These calculated values have been blurred a little, so none is exact

Q: What does approximate HSE06 give for the N_O-Y_Hf pair in ferroelectric orthorhombic HfO2?
A: The binding energy (positive if they attract) (N_O(+1) + Y_Hf(-1) → N_O–Y_Hf(0)) is 0.14 eV.

Q: What does approximate HSE06 give for the N_O substitutional defect paired with the Sr_Hf substitutional defect at nearest-neighbour distance in Hf0.5Zr0.5O2 in hafnia's polar orthorhombic form, with Hf and Zr in alternate (001) planes (remark: the host may rearrange around N_O–Sr_Hf(+6); N_O–Sr_Hf(+6) may not be converged; the host may rearrange around N_O–Sr_Hf(+3))?
A: The energy of the +6/+3 transition above the valence band top is 0.53 eV.

Q: What does approximate HSE06 give for nitrogen in place of one oxygen atom paired with a H_i interstitial in monoclinic ZrO2 (P21/c) (remark: N_O–H_i(+6) may not be converged)?
A: The binding energy (positive if they attract) (N_O(+5) + H_i(+1) → N_O–H_i(+6)) is -0.75 eV.

Task: estimate the approximate HSE06 result for P on the Ge site paired with P at a Ge site in quartz-type GeO2 (remark: the host may rearrange around P_Ge–P_Ge(0)).
Answer: ε(+2/0) referenced to the valence band edge 4.2 eV